Estimated by a model fitted to DFT

Q: What does ML-estimated r2SCAN+rVV10 give for P6/mmm TaB2(10-12) on P63/mmc Co(10-10)?
A: The work of separation is 3.75 J/m².

Task: estimate the ML-estimated r2SCAN+rVV10 result for Fm-3m LaSe(100) on P63/mmc Ru(0001).
Answer: work of separation 2.32 J/m²